# Neural-network predictions for known or invented materials

N in Fd-3m, No. 227, N_i center | ML-r²SCAN (remark: further charges may be stable) | (−1/0) CTL above the VBM 4.34 eV
manganese scandium sulfide (Mn2Sc2S5) in I-4, No. 82, N_S center | ML-HSE06 (remark: further charges may be stable) | (−1/0) CTL above the VBM 0.36 eV
InPO4 in Cmcm, No. 63, Mg_In center | ML-DD-RSH-CAM (remark: further charges may be stable) | (−1/0) CTL above the VBM 2.19 eV
Ca3Ga2P4 in C2/c, C on P's site | ML-r²SCAN with HSE06 band edges (remark: further charges may be stable) | (−1/0) CTL above the VBM 0.02 eV
Zn2OS in I-42d, No. 122, Mg_Zn center | ML-r²SCAN with HSE06 band edges (remark: further charges may be stable) | (−1/0) CTL above the VBM 3.13 eV
scandium platinum antimonide (ScPtSb) in F-43m, No. 216, Mn_Sb center | ML-r²SCAN with HSE06 band edges (remark: further charges may be stable) | (−1/0) CTL above the VBM 0.09 eV
indium tantalum oxide (InTaO4) in P2/c, No. 13, Ni_Ta center | ML-DD-RSH-CAM (remark: further charges may be stable) | (−1/0) CTL above the VBM 2.28 eV
SiS2 in I-42d, Al on Si's site | ML-r²SCAN with HSE06 band edges (remark: further charges may be stable) | (−1/0) CTL above the VBM 0.92 eV